Estimated by a model fitted to DFT

| Compound | Theory | Ideal work of separation [J m⁻²] |
|---|---|---|
| P6/mmm YSi2(10-11) on P4/mmm TiAl(101) | ML-estimated r²SCAN+rVV10 | 2.5 |